Surrogate-model predictions

At the ML-estimated r²SCAN+rVV10 level, Fm-3m PrH2(111) on Cmcm AgCuS(001) (remark: this method failed a lab check: work of separation) shows an interfacial work of separation of 1.85 J/m^2. According to ML-estimated r²SCAN+rVV10, P63/mmc Ho(0001) on P63/mmc MoTe2(0001) (remark: this method failed a lab check: work of separation) has an interfacial work of separation of 1.74 J/m^2. According to ML-estimated r²SCAN+rVV10, the Sr(001)/Si3N4(0001) (β-silicon nitride structure) interface (remark: this method failed its lab check) has an interfacial work of separation of 1.78 J/m^2. According to ML-estimated r²SCAN+rVV10, Fm-3m TiC(100) on P63/mmc Ti(10-10) has an interfacial work of separation of 3.99 J/m^2. At the ML-estimated r²SCAN+rVV10 level, C15 MgCu2(110)/cubic CsPbBr3(110) (remark: this method failed a lab check: work of separation) shows an interfacial work of separation of 0.8 J/m^2. According to ML-estimated r²SCAN+rVV10, P42/mnm IrO2(100) on I-42d ZnSnSb2(110) (remark: this method failed a lab check: work of separation) has an interfacial work of separation of 1.98 J/m^2. According to ML-estimated r²SCAN+rVV10, Fm-3m Ag(111) on R-3 CaPtF6(11-20) (remark: this method failed a lab check: work of separation) has an interfacial work of separation of 0.98 J/m^2. At the ML-estimated r²SCAN+rVV10 level, fcc Pt(111)/tetragonal NbTe4(110) shows an interfacial work of separation of 1.62 J/m^2. According to ML-estimated r²SCAN+rVV10, δ-Ni2Si(101)/trigonal Ge2As2Te5(0001) (remark: this method failed a lab check: work of separation) has an interfacial work of separation of 1.34 J/m^2. According to ML-estimated r²SCAN+rVV10, AuCu3-type TmIn3(100)/hexagonal La10Si8O3(10-10) has an interfacial work of separation of 1.79 J/m^2. At the ML-estimated r²SCAN+rVV10 level, orthorhombic Co2Si(001)/orthorhombic Ca2Si(100) (remark: this method failed a lab check: work of separation) shows an interfacial work of separation of 1.63 J/m^2. At the ML-estimated r²SCAN+rVV10 level, hexagonal Re(10-10)/tetragonal FePt(101) shows an interfacial work of separation of 4.77 J/m^2. According to ML-estimated r²SCAN+rVV10, D022 NbGa3(101)/B2 ErMg(100) has an interfacial work of separation of 3.02 J/m^2. At the ML-estimated r²SCAN+rVV10 level, hexagonal NbN(10-10)/antiperovskite Na3OCl(100) (remark: this method failed a lab check: work of separation) shows an interfacial work of separation of 1.5 J/m^2. At the ML-estimated r²SCAN+rVV10 level, orthorhombic V3B4(112)/bcc Na(100) shows an interfacial work of separation of 1.17 J/m^2. According to ML-estimated r²SCAN+rVV10, fcc Pd(100)/cubic LaB6(111) has an interfacial work of separation of 2.99 J/m^2.